compound, symmetry, functional, remark, minimum lattice contribution to the thermal conductivity [W m⁻¹ K⁻¹]
AlV₃C₂, P6₃/mmc, ML-DFT (r2SCAN), "probably metallic, and in good metals electrons carry most of the heat", 2.3
Mg2Pt, Fd-3m, ML-DFT (r2SCAN), "probably metallic, and in good metals electrons carry most of the heat", 0.71
Sn₂Zn₆La, Cm, ML-DFT (r2SCAN), "probably metallic, and in good metals electrons carry most of the heat", 0.58
Al₄YSb₁₂, Im3̄, ML-DFT (r2SCAN), "probably metallic, and in good metals electrons carry most of the heat", 0.46